1. tetragonal Mg2ZnCd4HgTe8 (I-42m, No. 121): ML-GW (G0W0 from r²SCAN) estimated energy band gap 2.0 eV
2. hexagonal Sr3IrTa3Y2 (P-62m, No. 189): ML-hybrid DFT (HSE06) estimated energy band gap 0.0 eV
3. orthorhombic K4Ba6RuSO12 (Cmcm, No. 63): ML-hybrid DFT (HSE06) estimated energy band gap 2.0 eV
4. orthorhombic Ba3Sb2 (tribarium diantimonide) (Pnma, No. 62): ML-GW (G0W0 from HSE06) estimated energy band gap 1.4 eV